junction between β-Al$_{0.25}$Ga$_{1.75}$O$_3$ and β-Al$_{0.25}$In$_{0.5}$Ga$_{1.25}$O$_3$, coherently strained to ($\bar{2}$01)-oriented β-Al$_{0.75}$Ga$_{1.25}$O$_3$ by an ML model of a dielectric-dependent hybrid+SOC (remark: this method failed a lab check) -> valence band lineup (β-Al$_{0.25}$Ga$_{1.75}$O$_3$ measured from β-Al$_{0.25}$In$_{0.5}$Ga$_{1.25}$O$_3$) -0.4 eV
C6H6NI in C2/c by ML-r²SCAN+rVV10 -> rigidity modulus 4.6 GPa
Cu(111) bonded to MgB-terminated MgB$_2$(10$\bar{1}$4) by ML-r²SCAN+rVV10 (remark: this method failed a lab check) -> interface separation energy 2.6 J/m2
amorphous In$_{32}$Sb$_{51}$Te$_{17}$ (at.%) by ML-r²SCAN+rVV10 (remark: a learned potential made the glass) -> Young's modulus 35 GPa